Estimated by a model fitted to DFT

{"compound": "cuprite Cu2O", "system": "+2 state of the interstitial Mo atom", "method": "ML-estimated r2SCAN", "migration barrier [eV]": 0.89}
{"compound": "YOF", "space_group": "#166", "system": "vanadium hopping between interstitial positions, rhombohedral, q = +3", "method": "estimated r2SCAN meta-GGA", "migration barrier [eV]": 1.92}
{"compound": "HfO2", "space_group": "P21/c", "system": "Pd in interstitial configuration [0], monoclinic", "method": "ML-HSE06", "migration enthalpy [eV]": 2.33}
{"compound": "In2O3", "space_group": "Ia-3", "system": "N interstitial with charge +1, bixbyite", "method": "ML-HSE06", "migration barrier [eV]": 1.9}
{"compound": "zinc-blende GaP", "system": "-2 state of N_i", "method": "ML-HSE06", "energy barrier for diffusion (excluding formation) [eV]": 1.41}
{"compound": "rock-salt TaC", "system": "Br_Ta bound to a nearest-neighbour Ta vacancy", "method": "estimated r2SCAN", "migration barrier [eV]": 4.16}
{"compound": "α-Al2O3", "system": "diffusing Mo interstitials, q = 0", "method": "ML-r2SCAN", "migration energy [eV]": 2.72}
{"compound": "SiO2", "space_group": "P3221", "system": "N migration by the interstitial mechanism, α-quartz, charge 0", "method": "ML-HSE06", "rate-limiting migration barrier [eV]": 1.45}
{"compound": "ZnSe", "space_group": "F-43m", "system": "Cu_Zn with a neighbouring V_Zn in charge state -3, zinc-blende", "method": "ML-r2SCAN", "migration barrier [eV]": 1.42}
{"compound": "SiGe", "system": "P_int carrying total charge +3, ordered zinc-blende", "method": "ML-HSE06", "hopping barrier for long-range diffusion [eV]": 1.14}
{"compound": "ZrO2", "space_group": "P42/nmc", "system": "migration of interstitial hafnium, tetragonal, charge +2", "method": "ML-HSE06", "migration energy [eV]": 2.23}
{"compound": "bixbyite yttrium sesquioxide", "system": "vanadium hopping between interstitial positions, triply positive", "method": "ML-predicted r²SCAN", "migration barrier [eV]": 1.87}
{"compound": "InP", "space_group": "F-43m", "system": "Cl migration by the vacancy mechanism, zinc-blende, on P's site, paired with a vacancy of P, charge -1", "method": "surrogate HSE06", "activation energy for migration [eV]": 2.35}
{"compound": "rock-salt ZrN", "system": "Ge_N–V_N complex", "method": "ML-predicted r2SCAN", "migration barrier [eV]": 3.93}
{"compound": "WS2", "system": "Be in interstitial configuration [+2], bulk 2H", "method": "ML-estimated HSE06", "long-range migration barrier [eV]": 0.66}
{"compound": "Ag", "space_group": "Fm-3m", "system": "Zr_Ag-V_Ag pair, fcc", "method": "ML-predicted r2SCAN", "rate-limiting migration barrier [eV]": 0.7}
{"compound": "SiC", "space_group": "P63mc", "system": "vacancy-mediated Ru_C (V_C partner) [-1], 4H", "method": "surrogate HSE06", "kinetic barrier to long-range diffusion [eV]": 3.97}
{"compound": "TiSi2", "system": "vacancy-mediated Ta_Si (V_Si partner), C54", "method": "ML-predicted r2SCAN", "migration energy [eV]": 1.57}
{"compound": "bulk hexagonal BN", "system": "diffusing Ru interstitials in charge state +1", "method": "ML-estimated HSE06", "migration enthalpy [eV]": 0.5}
{"compound": "fluorite-type NiSi2", "system": "Cd_Si-V_Si pair", "method": "surrogate r2SCAN", "long-range migration barrier [eV]": 1.92}
{"compound": "litharge-type SnO", "system": "+2 state of diffusing Cr interstitials", "method": "ML-predicted HSE06", "kinetic barrier to long-range diffusion [eV]": 0.79}
{"compound": "HfSiO4", "space_group": "I41/amd", "system": "tantalum migration by the interstitial mechanism, zircon-type, charge +3", "method": "ML-HSE06", "hopping barrier for long-range diffusion [eV]": 0.65}
{"compound": "cubic TeZn", "space_group": "F-43m, #216", "system": "migration of the vanadium interstitial, zinc-blende, 1+ charge state", "method": "ML-estimated DFT-r2SCAN", "migration barrier [eV]": 0.84}
{"compound": "InGaAs2", "space_group": "P-4m2", "system": "Co_int, q = +3, ordered zinc-blende", "method": "ML-predicted HSE06", "migration barrier [eV]": 0.81}
{"compound": "AlN", "system": "Cd(Al) diffusing via V(Al) [-4], wurtzite", "method": "surrogate r2SCAN", "migration barrier [eV]": 2.4}
{"compound": "BAs", "space_group": "F-43m", "system": "Ru on interstitial sites [+4], zinc-blende", "method": "ML-estimated r2SCAN", "migration barrier [eV]": 2.73}
{"compound": "silicon", "system": "Sb on Si moving with a neighbouring V_Si in charge state 0", "method": "ML-estimated HSE06", "energy barrier for diffusion (excluding formation) [eV]": 1.28}
{"compound": "GeO2", "space_group": "P42/mnm", "system": "migration of interstitial S, rutile, charge -2", "method": "surrogate r2SCAN", "kinetic barrier to long-range diffusion [eV]": 0.67}
{"compound": "SnO2", "system": "W(i) in charge state +1, rutile", "method": "surrogate r2SCAN", "energy barrier for diffusion (excluding formation) [eV]": 1.16}
{"compound": "tetragonal SrTiO3", "system": "vacancy-mediated I_O (V_O partner) in charge state +3", "method": "surrogate r2SCAN", "migration energy [eV]": 1.28}
{"compound": "LaAlO3", "system": "interstitially diffusing Ba with charge +2, rhombohedral", "method": "ML-predicted HSE06", "energy barrier for diffusion (excluding formation) [eV]": 1.76}
{"compound": "InGaZnO4", "space_group": "P2/m", "system": "interstitial As diffusion, ordered crystalline, charge +1", "method": "ML-predicted HSE06", "diffusion barrier [eV]": 0.83}